Estimated by a model fitted to DFT

According to ML-estimated HSE06, a complex of O in place of one N atom and Re at a Si site in β-Si3N4 (remark: shallow levels aren't counted) has a ε(-3/-4) − E_V of 5.56 eV.